Approximate values: calculated results with some random noise added.

At the approximate HSE06 level, the migration barrier within the (0 0 1) plane for Ta_i diffusion in tin(II) oxide (SnO) (P4/nmm, #129, tetragonal, 2+ charge state, unpaired electrons: 1) (remark: r2SCAN's barrier changed by +0.33 eV from the smaller supercell to the larger, so it may not be converged in the cell's size; In r2SCAN a form with the displaced host atom further from the guest, or the host further rearranged, lies up to 0.5 eV below the lowest compact form) is 1.5 eV.
As for Vac_Si-mediated B_Si diffusion in carborundum (SiC) (F-43m, #216, 3C, neutral charge state, unpaired electrons: 1), the 3D migration barrier with approximate r2SCAN comes out at about 6.61 eV.
For Vac_Mo-mediated Pd_Mo diffusion in molybdenum (Mo) (Im-3m, #229, bcc), the 3D migration barrier expected from approximate r2SCAN is about 1.18 eV.
Next is F_i diffusion in aluminium arsenide (AlAs) (F-43m, #216, zinc-blende, 1- charge state), where approximate HSE06 puts the 3D migration barrier at 0.75 eV.
The value we adopt for the approximate r2SCAN 3D migration barrier of Au migration by the interstitial mechanism in CdTe (F-43m, zinc-blende, charge +1) is about 0.52 eV.
Note on Cr_i diffusion in aluminum(III) oxide (Al2O3) (R-3c, #167, corundum, 3+ charge state, unpaired electrons: 3) (remark: 1 of the search's elastic bands or relaxations gave no result, which could hide a lower path): migration energy barrier along the [0 0 1] direction with approximate HSE06 is about 3.47 eV.
If approximate r2SCAN is used for Pd migration by the interstitial mechanism in HfSiO4 (I41/amd, zircon-type, charge +2), the resulting migration energy barrier along the [0 0 1] direction is about 1.26 eV.
For a system consisting of H_i diffusion in tungsten(IV) sulfide (WS2) (P63/mmc, #194, bulk 2H, 1+ charge state), the approximate r2SCAN migration barrier within the (0 0 1) plane is 0.49 eV.
